Rough figures, taken from calculations and perturbed at random

InGaZnO4 [P2/m], oxygen–gallium divacancy (v(O)–v(Ga)), ordered arrangement of the alloy atoms; approximate HSE06 (remark: the host may rearrange around v_Ga–v_O(+2); a lower state of v_Ga–v_O(+2) may be missing); transition level below conduction band (+2/0): 2 eV